Estimates for ideal, clean interfaces

Within ML-r²SCAN+rVV10, Nb5Se4(110) on top of Al(111) is found to have a work of separation (WoS) of 1.1 J/m².